Machine-learning estimates, not calculations

With surrogate r2SCAN+rVV10, we obtain for the Tm(10-11)/TaS2(0001) interface a work of separation of 3.28 J/m².
With surrogate r2SCAN+rVV10, we obtain for the Nb2Se(100)/MnSb(10-10) interface a work of separation of 1.42 J/m².
With surrogate r2SCAN+rVV10, we obtain for the Ta6S(100)/NdMg2(111) interface a work of separation of 2.55 J/m².
Calculations on I4/mmm Hf3Te2(001) on I4/mmm TiGa3(001) with surrogate r2SCAN+rVV10 yield a work of separation of 1.34 J/m².
With surrogate r2SCAN+rVV10, we obtain for the Nd(0001)/ZrTe3(001) interface a work of separation of 1.83 J/m².
Calculations on P63mc CdBr2(0001) [4H polytype] on Pnma SrGd2O4(001) with surrogate r2SCAN+rVV10 yield a work of separation of 0.27 J/m².
Calculations on the Bi(01-12)/B6As(10-11) interface with surrogate r2SCAN+rVV10 (remark: this method failed a lab check: work of separation) yield a work of separation of 1.82 J/m².
Calculations on the VTc(110)/Si2CN4(100) interface with surrogate r2SCAN+rVV10 (remark: this method failed a lab check: work of separation) yield a work of separation of 2.17 J/m².
With surrogate r2SCAN+rVV10, we obtain for the BaCu2Se2(101)/CaZn2As2(0001) interface a work of separation of 0.78 J/m².
With surrogate r2SCAN+rVV10, we obtain for the FePd(101)/ZrB12(111) interface a work of separation of 4.58 J/m².
Calculations on the Nb4O5(100)/Bi2MgO6(100) interface with surrogate r2SCAN+rVV10 (remark: this method failed a lab check: work of separation) yield a work of separation of 5.38 J/m².
With surrogate r2SCAN+rVV10, we obtain for the TbZn(100)/PdCoO2(01-12) interface a work of separation of 3.81 J/m².
With surrogate r2SCAN+rVV10, we obtain for the Ta2C(01-11)/Te2O5(001) interface (remark: this method failed a lab check: work of separation) a work of separation of 3.35 J/m².
Calculations on Pm-3m RuAl(110) on Fm-3m CaO(100) with surrogate r2SCAN+rVV10 (remark: this method failed a lab check: work of separation) yield a work of separation of 1.09 J/m².
Calculations on the FePt(001)/NiS(02-21) interface with surrogate r2SCAN+rVV10 yield a work of separation of 3.4 J/m².
With surrogate r2SCAN+rVV10, we obtain for the TaSi2(10-11)/Rh2P(111) interface a work of separation of 3.15 J/m².